formula  space group  functional  result
Eu2Ta9W3S16  Pmn21  ML-r2SCAN meta-GGA  spin polarisation at Fermi level 41 %
cubic Ba2IrAuSb6  Fm-3m, no. 225  ML-r2SCAN meta-GGA  colour CIELAB (L*) 78.2
monoclinic Ru6AgAu  C2/m, no. 12  ML-r2SCAN meta-GGA  magnetisation 0.058 T
BaZn(CO3)F2  P63  ML-r2SCAN+U and HSE06  largest longitudinal e 0.21 C/m²